Output of a DFT surrogate for known or invented materials (not calculations):

When TlAg<sub>7</sub>S<sub>4</sub> [P4/n] is calculated with ML-r2SCAN with spin–orbit coupling, the coefficient α of the SOC-induced valence-band spin splitting is 0.0000 eV Å. When Pb4Zr3TiS12 [P1] is calculated with ML-r2SCAN with spin–orbit coupling, the coefficient α of the SOC-induced valence-band spin splitting is 0.1770 eV Å.